# Approximate values from a learned model for real and hypothetical materials (not first-principles results)

With ML-r2SCAN, we obtain for tetragonal Ag$_{2}$CdGeTe$_{4}$ [I-4] (temperature: 300) a lattice contribution to the thermal conductivity at 300 K (directional average, single isotope per element, r2SCAN + BTE) of 0.9 W m-1 K-1. Calculations on a-Ni$_{0.83}$Al$_{0.17}$ with ML-r2SCAN (remark: a learned potential made the glass; the modulus is about 15% above a fully relaxed glass's) yield a Young's modulus E of 126 GPa. With ML-r²SCAN+rVV10 with HSE06 band edges, we obtain for K$_{2}$PdCl$_{6}$(110) grown on TaON(100) a VBO (film − the substrate) of -0.8 eV. With ML-HSE06 + SOC, we obtain for the SiGe (Ge content 71.875%)–SiGe (Ge content 34.375%) heterointerface on Si$_{0.5}$Ge$_{0.5}$(001) (remark: this method failed a lab check) a VBO (first layer − the second layer) of 0.3 eV.